Machine-learning estimates, not calculations

Within ML-predicted r²SCAN+rVV10, P63/mcm Ta5N6(0001) on Pbcn V2C(010) is found to have a separation work of 3.31 J/m2.
Within ML-predicted r²SCAN+rVV10, Fm-3m Co2MnSn(110) on Im-3m Ir3Ge7(110) is found to have a separation work of 2.92 J/m2.
Within ML-predicted r²SCAN+rVV10, a film of hexagonal V₂AlC(0001) on cubic Ir(100) is found to have a separation work of 6.76 J/m2.
the CuAu(101)/Ta-terminated TaN(10−11) (tungsten carbide type) interface was studied in ML-predicted r²SCAN+rVV10 (remark: this method has passed no lab check, and failed one on pairs that react), where its ideal work of separation (W_sep) equals 3.51 J/m2.
P63/mmc BaAgP(0001) on R-3c Fe2O3(0001) was studied in ML-predicted r²SCAN+rVV10, where its separation work equals 1.67 J/m2.
Within ML-predicted r²SCAN+rVV10, the La(001)/orthorhombic perovskite-structured LaScO₃(100) interface (remark: this method failed a lab check: a work of adhesion's change between two substrates) is found to have an ideal work of separation (W_sep) of 1.37 J/m2.
a film of bcc Na(100) on fcc Au(100) was studied in ML-predicted r²SCAN+rVV10, where its separation work equals 1.62 J/m2.
Within ML-predicted r²SCAN+rVV10, a film of hexagonal Ti₅Si₃(10-10) on rhombohedral PdCoO₂(0001) is found to have a separation work of 5.77 J/m2.
Within ML-predicted r²SCAN+rVV10, RuAl(110) on Li2CO3(001) (zabuyelite structure) (remark: this method failed a lab check: a work of adhesion's change between two substrates) is found to have an ideal work of separation (W_sep) of 0.39 J/m2.
P63/mmc Co(10-10) on Cmcm V2B3(111) was studied in ML-predicted r²SCAN+rVV10, where its separation work equals 3.95 J/m2.
a film of TiSi₂(010) (Fddd) on tetragonal FePd(101) was studied in ML-predicted r²SCAN+rVV10, where its separation work equals 3.28 J/m2.
Fm-3m TiN(100) on R-3m KNdS2(0001) was studied in ML-predicted r²SCAN+rVV10 (remark: this method failed a lab check: work of separation), where its separation work equals 0.25 J/m2.
a film of hexagonal Dy(10-10) on A15 Cr₃Si(100) was studied in ML-predicted r²SCAN+rVV10, where its separation work equals 3.48 J/m2.
Within ML-predicted r²SCAN+rVV10, a film of cubic PdCu₃(110) on kesterite Cu₂ZnSnS₄(100) (remark: this method failed a lab check: work of separation) is found to have a separation work of 1.92 J/m2.
a film of orthorhombic Cu₃Sn(100) on hexagonal Zn(0001) was studied in ML-predicted r²SCAN+rVV10, where its separation work equals 1.58 J/m2.
a film of orthorhombic GdAlO₃(100) on rhombohedral GaF₃(01-12) was studied in ML-predicted r²SCAN+rVV10, where its separation work equals 2.11 J/m2.
Within ML-predicted r²SCAN+rVV10, a film of hexagonal Be(10-11) on orthorhombic Pd₇Se₄(110) is found to have a separation work of 3.01 J/m2.
a film of cubic Pd₃Sn(111) on tetragonal HfO₂(101) was studied in ML-predicted r²SCAN+rVV10 (remark: this method failed a lab check: work of separation), where its separation work equals 0.86 J/m2.
Within ML-predicted r²SCAN+rVV10, a film of orthorhombic ZrTe₅(010) on tetragonal CdSnAs₂(101) (remark: this method failed a lab check: work of separation) is found to have a separation work of 0.29 J/m2.
Within ML-predicted r²SCAN+rVV10, Sr(001) on C-ended WC(0001) (tungsten carbide structure) (remark: this method has passed no lab check, and failed one on pairs that react) is found to have an ideal work of separation (W_sep) of 3.06 J/m2.
a film of rhombohedral NiS(11-20) on hexagonal NbAu₂(11-20) was studied in ML-predicted r²SCAN+rVV10, where its separation work equals 2.22 J/m2.
a film of orthorhombic Ag₂SiO₃(011) on rhombohedral RbYS₂(10-14) was studied in ML-predicted r²SCAN+rVV10, where its separation work equals 1.22 J/m2.
Within ML-predicted r²SCAN+rVV10, a film of delafossite PtCoO₂(0001) on scheelite-type ZrGeO₄(001) (remark: this method failed a lab check: work of separation) is found to have a separation work of 2.74 J/m2.
Within ML-predicted r²SCAN+rVV10, P6/mmm TaB2(10-11) on R-3 MnTiO3(0001) (remark: this method failed a lab check: work of separation) is found to have a separation work of 1.31 J/m2.